Calculated results with some random noise added

Calculations on the O<sub>i</sub>-Ti<sub>In</sub> complex in cubic In<sub>2</sub>O<sub>3</sub> with approximate HSE06 yield a (2+/1+) level relative to the valence band maximum of 0.14 eV.
Calculations on the H<sub>i</sub>-S<sub>O</sub> complex in m-HfO<sub>2</sub> with approximate HSE06 (remark: S_O–H_i(+7) is lower with its parts further apart; S_O–H_i(+7) may not be converged; S_O–H_i(+5) may not be converged; a level of S_O–H_i may be missing) yield a (7+/5+) level's depth below the conduction band minimum of 5.39 eV.
Calculations on the N<sub>O</sub>-Fe<sub>Ga</sub> complex in beta-Ga<sub>2</sub>O<sub>3</sub> with approximate HSE06 yield a (1+/0) level relative to the valence band maximum of 2.14 eV.
With approximate HSE06, we obtain for the V<sub>Zn</sub>-Cu<sub>Zn</sub> complex in ZnO a binding energy E<sub>b</sub> for Cu<sub>Zn</sub>[0] + V<sub>Zn</sub>[1-] → (Cu<sub>Zn</sub>–V<sub>Zn</sub>)[1-] (positive means attraction) of 0.31 eV.
Calculations on N interstitial migration in AlAs (net charge 0, unpaired electrons: 1) with approximate r2SCAN yield a three-dimensional migration energy of 1.39 eV.
Calculations on the H<sub>i</sub>-V<sub>Mo</sub> complex in molybdenite (MoS<sub>2</sub>) [P6<sub>3</sub>/mmc] with approximate HSE06 yield a (1-/2-) level relative to the valence band maximum of 1.02 eV.
Calculations on Ru interstitial migration in zircon-type HfSiO<sub>4</sub> [I4<sub>1</sub>/amd] (doubly positive) with approximate HSE06 (remark: At the highest saddle the closed shell isn't the lowest electronic state; If the spin changes on the way, to 2 unpaired electrons, the barrier in r2SCAN could be as low as 1.84 eV; If the spin changes on the way, to 2 unpaired electrons, the barrier in HSE06 could be as low as 1.96 eV) yield a migration barrier along [0 0 1] of 1.79 eV.
Calculations on the Sb<sub>Si</sub>-Pt<sub>Si</sub> complex in Si with approximate HSE06 yield a (1+/0) level relative to the valence band maximum of 0.07 eV.
Calculations on a vacancy of O next to interstitial H in alpha-quartz SiO2 [P3221] with approximate HSE06 (remark: v_O–H_i(+3) is lower with its parts further apart; v_O–H_i(+3) may not be converged) yield a binding energy E<sub>b</sub> for E<sub>F</sub> at the VBM (positive means attraction) of -1.69 eV.
Calculations on the V<sub>Ga</sub>-Al<sub>Ga</sub> complex in ZnGaInO<sub>4</sub> [P2/m] (an ordered alloy) with approximate HSE06 (remark: Al_Ga–v_Ga can rearrange into a lower defect; v_Ga can rearrange into a lower defect) yield a binding energy E<sub>b</sub> for E<sub>F</sub> at the CBM (positive means attraction) of 0.2 eV.
With approximate HSE06, we obtain for the Zn<sub>In</sub>-C<sub>P</sub> complex in InP a binding energy E<sub>b</sub> for E<sub>F</sub> at the CBM (positive means attraction) of -0.48 eV.
With approximate HSE06, we obtain for V<sub>Y</sub> in C-type Y<sub>2</sub>O<sub>3</sub> a (0/3-) level relative to the valence band maximum of 1.52 eV.
With approximate HSE06, we obtain for the P<sub>C</sub>-As<sub>C</sub> complex in cubic diamond (C) (remark: As_C–P_C(0) has rearranged away from the named sites; the host may rearrange around As_C–P_C(0)) a binding energy E<sub>b</sub> for neutral pair from neutral constituents (positive means attraction) of 1.54 eV.
Calculations on the V<sub>Al</sub>-Ga<sub>Al</sub> complex in θ-Al<sub>2</sub>O<sub>3</sub> [C2/m] with approximate HSE06 yield a (1-/2-) level relative to the valence band maximum of 1.22 eV.
With approximate r2SCAN, we obtain for Zn migration by the vacancy mechanism in Ir [Fm-3m] (fcc, on Ir's site, paired with a vacancy of Ir) a three-dimensional migration energy of 2.23 eV.
Calculations on the Cd<sub>Ga</sub>-Cd<sub>Ga</sub> complex in GaN with approximate HSE06 yield a binding energy E<sub>b</sub> for E<sub>F</sub> at midgap (positive means attraction) of -0.79 eV.
With approximate HSE06, we obtain for W interstitial migration in zincblende BAs [F-43m] (net charge 0) (remark: In r2SCAN the search met a form with two or more host atoms on other elements' sites, 2.8 eV under the path's top) a three-dimensional migration energy of 3.6 eV.
Calculations on the S<sub>N</sub>-Be<sub>B</sub> complex in BN [F-43m] with approximate HSE06 yield a binding energy E<sub>b</sub> for neutral pair from neutral constituents (positive means attraction) of 6.53 eV.
Calculations on H migration by the interstitial mechanism in SiC [F-43m] (3C, charge +1) with approximate HSE06 yield a three-dimensional migration energy of 0.44 eV.
Calculations on Pt migration by the vacancy mechanism in TiSi2 [Fddd] (C54, on Ti's site, paired with a vacancy of Ti) with approximate r2SCAN yield a migration barrier along [0 1 1] of 4.42 eV.
Calculations on Ga migration by the interstitial mechanism in ZnS [F-43m] (zinc-blende, charge +1) with approximate r2SCAN yield a three-dimensional migration energy of 0.78 eV.
Calculations on the F<sub>i</sub>-Sc<sub>Zr</sub> complex in monoclinic ZrO<sub>2</sub> with approximate HSE06 (remark: Sc_Zr–F_i(0) can rearrange into a lower defect; the host may rearrange around Sc_Zr–F_i(0); Sc_Zr–F_i can rearrange into a lower defect) yield a (0/2-) level relative to the valence band maximum of 1.61 eV.
Calculations on O on N's site next to Zr on Al's site in wurtzite AlN [P63mc] with approximate HSE06 yield a (1+/0) level relative to the valence band maximum of 4.7 eV.
With approximate HSE06, we obtain for the Ta<sub>Hf</sub>-Ga<sub>Hf</sub> complex in ZrHfO<sub>4</sub> [Pc] (an ordered alloy) (remark: the host may rearrange around Ga_Hf–Ta_Hf(+2); the host may rearrange around Ga_Hf(+1)) a binding energy E<sub>b</sub> for Ga<sub>Hf</sub>[1+] + Ta<sub>Hf</sub>[1+] → (Ga<sub>Hf</sub>–Ta<sub>Hf</sub>)[2+] (positive means attraction) of 0.12 eV.
With approximate HSE06, we obtain for the V<sub>O</sub>-Al<sub>La</sub> complex in A-type La<sub>2</sub>O<sub>3</sub> a binding energy E<sub>b</sub> for Fermi level at the host's own trapped hole's level (positive means attraction) of 0.22 eV.
With approximate HSE06, we obtain for N on O's site next to Ta on Sn's site in rutile SnO2 [P42/mnm] (remark: N_O–Ta_Sn(+6) may not be converged; the host may rearrange around N_O–Ta_Sn(+6); N_O(+5) can rearrange into a lower defect; N_O(+5) may not be converged; the host may rearrange around N_O(+5)) a binding energy E<sub>b</sub> for E<sub>F</sub> at the VBM (positive means attraction) of -0.68 eV.
With approximate HSE06, we obtain for Si on As's site next to Te on As's site in zinc-blende GaAs [F-43m] a binding energy E<sub>b</sub> for E<sub>F</sub> at the CBM (positive means attraction) of 0.14 eV.
With approximate HSE06, we obtain for Ar migration by the interstitial mechanism in Cu2O [Pn-3m] (cuprite, charge 0) a three-dimensional migration energy of 0.21 eV.
Calculations on Mo interstitial migration in orthorhombic YF<sub>3</sub> [Pnma] (doubly positive, unpaired electrons: 2) with approximate r2SCAN yield a migration barrier along [0 1 0] of 1.55 eV.